Calculated results with some random noise added

Compound  Symmetry  System  Theory  Remark  Result
HfZrO4  Pc  W_Hf-Y_Zr complex, an ordered alloy  approximate HSE06  some electrons of W_Hf–Y_Zr(-4) may be the host's own; some electrons of W_Hf(-3) may be the host's own  pair binding energy at total charge -4 -0.48 eV
4H-SiC  -  Ge substituting for Si next to a V_Si vacancy  approximate HSE06  Ge_Si–v_Si(0) can rearrange into a lower defect; Ge_Si–v_Si can rearrange into a lower defect; v_Si can rearrange into a lower defect  complex binding energy, Ge_Si(0) + v_Si(0) → Ge_Si–v_Si(0) 0.19 eV
monoclinic ZrO2  P21/c  nearest-neighbour configuration of the F_i defect and one Nb atom in place of a host Zr atom  approximate HSE06  Nb_Zr–F_i can rearrange into a lower defect; the host may rearrange around F_i(0); F_i can rearrange into a lower defect  charge-conserving binding energy for Nb_Zr(+1) + F_i(0) → Nb_Zr–F_i(+1) 0.11 eV
beta-Ga2O3  -  C_O substitution paired with In at a Ga site  approximate HSE06  C_O–In_Ga(+4) may not be converged  fixed-charge binding energy (q = +4) -0.55 eV
polar orthorhombic HfO2  -  N on O's site next to Sc on Hf's site  approximate HSE06  the host may rearrange around N_O–Sc_Hf(+4); N_O–Sc_Hf(+4) may not be converged; the host may rearrange around N_O(+5); N_O(+5) may not be converged  binding energy (positive if they attract) (N_O(+5) + Sc_Hf(-1) → N_O–Sc_Hf(+4)) 1.43 eV
h-BN  -  Be substituting for B as a nearest neighbour of Al occupying one B site  approximate HSE06  -  binding energy in the neutral charge state 0.68 eV
bixbyite Y2O3  -  Al in place of one Y atom next to the Y vacancy  approximate HSE06  the host may rearrange around Al_Y–v_Y(0); the host may rearrange around v_Y(+2); a lower state of v_Y(+2) may be missing  pair binding energy for a Fermi level at the host's own trapped hole's level -1.14 eV
silicon  -  complex of Sn on the Si site and a Cl_i interstitial  approximate HSE06  -  binding energy for all-neutral constituents 0.57 eV
w-AlN  -  V_N vacancy paired with interstitial H  approximate HSE06  -  stabilization energy of the pair in v_N(0) + H_i(-1) → v_N–H_i(-1) 1.19 eV
θ-Al2O3  C2/m  1NN complex of a vacancy on the O sublattice with an empty Al lattice site  approximate HSE06  v_Al(-3) may not be converged  fixed-charge binding energy (q = -3) 0.3 eV
wurtzite GaN  P63mc  Mn replacing a Ga atom beside a Mg atom occupying a Ga site  approximate HSE06  -  energy lowering upon pairing, Mg_Ga(-1) + Mn_Ga(+2) → Mg_Ga–Mn_Ga(+1) 1.04 eV